Estimates for ideal, clean interfaces

ML-estimated r2SCAN+rVV10 gives hexagonal Zr3Al3C5(0001) grown on TiO2(110) (P4_2/mnm) (remark: this method failed a lab check: work of separation) an ideal work of separation of 2.1 J/m2.
ML-estimated r2SCAN+rVV10 gives Nb2C(01−12) covered by Tl(0001) (remark: this method has passed no lab check, and failed one on pairs that react) an ideal work of separation of 1.92 J/m2.
ML-estimated r2SCAN+rVV10 predicts that fcc Cu(111) grown on orthorhombic NbB(001) has an ideal work of separation of 3.56 J/m2.
ML-estimated r2SCAN+rVV10 predicts that P213 OsSi(110) on P21/c As2S3(010) has an ideal work of separation of 0.98 J/m2.
ML-estimated r2SCAN+rVV10 predicts that P4/mbm Ta3B2(100) on P-3m1 Ta2C(01-11) has an ideal work of separation of 4.42 J/m2.
ML-estimated r2SCAN+rVV10 gives rhombohedral Bi(0001) grown on cubic AlAs(111)A (remark: this method failed a lab check: work of separation) an ideal work of separation of 0.63 J/m2.
ML-estimated r2SCAN+rVV10 predicts that Fm-3m ScSb(100) on P-6m2 MoP(0001) has an ideal work of separation of 3.2 J/m2.
ML-estimated r2SCAN+rVV10 gives Pm-3m AuZn(110) on C2/m CuAl(11-2) an ideal work of separation of 2.34 J/m2.